## V₂InPC (R3̄m, #166)
ML-r2SCAN results
phonon-limited resistivity at 300 K: 36.7 μΩ cm

## LiY₃O₃N (Pm3̄m, #221)
ML-r2SCAN results
phonon-limited resistivity at 300 K: 19.9 μΩ cm

## AuP₂ (Cmmm, #65)
ML-PBEsol + SOC results
phonon-limited resistivity at 300 K: 28.4 μΩ cm

## titanium carbide (Fm3̄m, #225)
ML-r2SCAN results
phonon-limited resistivity at 300 K: 12.1 μΩ cm